Formula, Symmetry, Functional, Interband ε_2 at 3 eV
Au6IrAg2MgY, "P3m1, trigonal", ML-DFT-r2SCAN, 9
Ni21Cu7Y2La7, "P4/m, tetragonal", ML-DFT-r2SCAN, 15
Zn3Rh4La2Si, "P-4m2, tetragonal", ML-DFT-r2SCAN, 13
Pd2Mg2Sn, Pmmn, ML-DFT-r2SCAN, 9
Cu9AlZr2Si3, "R3, rhombohedral", ML-DFT-r2SCAN, 14
Mn2NdBaSe5, "P4/mmm, tetragonal", ML-r2SCAN+rVV10, 6.7
InHf4Sc3, "P4/mmm, tetragonal", ML-DFT-r2SCAN, 12
Ge3Ag, "P4/nmm, tetragonal", ML-DFT-r2SCAN, 17